VW5N6 in C2/m by ML-HSE06 hybrid DFT → estimated band gap 0.0 eV
Ti3Te2S2 in C2/m by ML-HSE06 hybrid DFT → estimated band gap 0.0 eV
SrHfSb2 in P4/mmm by ML-HSE06 hybrid DFT → estimated band gap 0.0 eV
CrTm2O6 in C2/c by ML-HSE06 hybrid DFT (remark: 4f levels left out) → estimated band gap 2.8 eV
Ge9H18ZnN3OS2 in P-1 by ML-HSE06 hybrid DFT → estimated band gap 2.7 eV
KBiCr2O8 in P21/c by ML-HSE06 hybrid DFT → estimated band gap 3.4 eV
Sn3Ge5S12 in P21 by ML-DD-RSH-CAM with spin-orbit coupling → estimated band gap 2.7 eV
Cu4Al3MnBa2 in P-4m2 by ML-HSE06 hybrid DFT → estimated band gap 0.0 eV
HgSb2 in Pna21 by ML-HSE06 hybrid DFT → estimated band gap 0.8 eV
CrSi2O5 in Pnma by ML-QSGW → estimated band gap 7.0 eV
Sn4Ba3P6 in P21/m by ML-DD-r2SCANH with spin-orbit coupling → estimated band gap 1.3 eV
SnRb2Si3As6 in P21/c by ML-HSE06 hybrid DFT → estimated band gap 1.4 eV
BiP in P63mc by ML-HSE06 with spin-orbit coupling → estimated band gap 0.0 eV
Tm2S3 in C2/m by ML-HSE06 hybrid DFT (remark: 4f levels left out) → estimated band gap 2.5 eV
InF4 in C2/m by ML-HSE06 hybrid DFT → estimated band gap 5.6 eV
Hf2Ti7CoAs2Rh2 in P4mm by ML-HSE06 hybrid DFT → estimated band gap 0.0 eV